Estimated by a model fitted to DFT

Crystal & Symmetry & Case & Functional & Result \\
\hline
LaAlO3 & - & mobile interstitial Si, q = 0, rhombohedral & surrogate HSE06 & long-range migration barrier 1.36 eV \\
3C-SiC & - & F_C + V_C complex with charge +1 & estimated HSE06 & energy barrier for diffusion (excluding formation) 4.34 eV \\
AlAs & F-43m & migration of interstitial palladium, zinc-blende, charge +1 & ML-r2SCAN & hopping barrier for long-range diffusion 0.41 eV \\
ZnTe & - & Mn interstitial, q = +1, zinc-blende & ML-predicted r2SCAN & migration barrier 0.45 eV \\
SnO & P4/nmm & mobile interstitial Be in the +2 charge state, tetragonal & ML-r2SCAN & energy barrier for diffusion (excluding formation) 0.73 eV \\
MgO & Fm-3m & -1 state of Nb_Mg + V_Mg complex, rock-salt & surrogate HSE06 & long-range migration barrier 3.19 eV \\
rock-salt TiC & - & Mg on C moving with a neighbouring V_C & ML-estimated r2SCAN & migration barrier 4.78 eV \\
TaC & Fm-3m & Lu_C-V_C pair, rock-salt & estimated r2SCAN & migration barrier 5.98 eV \\
BAs & F-43m & vacancy-mediated Ti diffusion, zinc-blende, on B's site, paired with a vacancy of B, charge -1 & estimated HSE06 & long-range migration barrier 3.72 eV \\
Si2N2O & Cmc21 & vacancy-assisted C on N sites (with V_N), q = +2, orthorhombic & ML-estimated r2SCAN & long-range migration barrier 3.99 eV \\
GaP & F-43m & vacancy-mediated tantalum diffusion, zinc-blende, on Ga's site, paired with a vacancy of Ga, charge -1 & ML-predicted r2SCAN & migration barrier 2.18 eV \\
zinc-blende ZnSe & - & C_int with charge +2 & estimated r2SCAN & energy barrier for diffusion (excluding formation) 0.79 eV \\
bulk hexagonal BN & - & Co_int carrying total charge 0 & ML-estimated r2SCAN & activation energy for migration 0.16 eV \\
GaAs & F-43m & interstitially diffusing Co carrying total charge 0, zinc-blende & ML-estimated r2SCAN & migration energy 0.31 eV \\
AlN & - & Cr(i) [+1], wurtzite & ML-estimated r2SCAN & hopping barrier for long-range diffusion 1.81 eV \\
fluorite CaF2 & - & N on interstitial sites, q = -3 & ML-r2SCAN & migration enthalpy 1.52 eV \\